formula, space group, system, theory, frequency below which heat is carried (50%) [cm-1]
monoclinic Bi3CaNb2O13V, Pc, absolute temperature 300 K, ML-r²SCAN, 59.9
Ba2LaTaSe2O10, Pnma, at 300 K, ML-r²SCAN, 38.8
triclinic CuF12Ge2Mg, P-1, absolute temperature 300 K, ML-r2SCAN+U, 56.8
monoclinic Al2GeO6Ru, C2, absolute temperature 300 K, ML-r2SCAN+rVV10, 93
CBeTe2, I-42m, at 300 K, ML-r2SCAN+rVV10, 66.0
monoclinic GdLaO7Si2, C2/m, absolute temperature 300 K, ML-r2SCAN+U, 54.5
cubic CoO6Sr2Zr, Fm-3m, absolute temperature 300 K, ML-r2SCAN+U, 136
LuAlIn2B4O12, R32, at 300 K, ML-r²SCAN, 73.9
orthorhombic BaF3O7Rh5, Cmc21, absolute temperature 300 K, ML-r²SCAN, 64.4
Mg3CdSe4, P-43m, at 300 K, ML-r2SCAN+rVV10, 38.0
ScCrN2, R-3m, at 300 K, ML-r²SCAN, 156
triclinic NiO8Sb3, P1, absolute temperature 300 K, ML-r2SCAN+U, 67.2
CdFeF4, Cmmm, at 300 K, ML-r2SCAN+U, 65.4
monoclinic H18C14NO5, P21/c, absolute temperature 300 K, ML-r²SCAN, 47.8
monoclinic As3Mg2PSn2, C2, absolute temperature 300 K, ML-r²SCAN, 36.8
Ca3YAlZn2S8, Fdd2, at 300 K, ML-r²SCAN, 40.3
Ca2Mg2As3, C2/m, at 300 K, ML-r2SCAN+rVV10, 53.9
monoclinic CuK2O12P2V2, P21/c, absolute temperature 300 K, ML-r²SCAN, 56.5
tetragonal CuK2Li4O8Si2, P42/mnm, absolute temperature 300 K, ML-r²SCAN, 60.5
Sr11Yb4V6O32, I4/mmm, at 300 K, ML-r²SCAN, 64.1
rhombohedral calcium thiogallate (CaGa2S4), R-3m, absolute temperature 300 K, ML-r2SCAN+rVV10, 69.2
ZnCdO2, R-3m, at 300 K, ML-r²SCAN, 72.8
K3Sr3GaP4, P63mc, at 300 K, ML-r2SCAN+rVV10, 34.6
hexagonal LaMg2Sb3Zn, P63/mmc, absolute temperature 300 K, ML-r²SCAN, 42.3
monoclinic Cs3NaNp2S6, C2/m, absolute temperature 300 K, ML-r2SCAN+rVV10, 32.5
orthorhombic sodium antimonate (NaSbO3), Pnna, absolute temperature 300 K, ML-r²SCAN, 71.6
Na2K2ZnTe2, R-3m, at 300 K, ML-r2SCAN+rVV10, 28.4
rhombohedral HoO6SbSr2, R-3, absolute temperature 300 K, ML-r²SCAN, 98
monoclinic HfIn2S5, P21/c, absolute temperature 300 K, ML-r²SCAN, 29.9
monoclinic Bi3RbS5, C2/m, absolute temperature 300 K, ML-r²SCAN, 29.9
tetragonal Ba2Ca2OPSb, I4mm, absolute temperature 300 K, ML-r2SCAN+rVV10, 40.0
trigonal Bi2La3S9Sc, P-3m1, absolute temperature 300 K, ML-r²SCAN, 34.3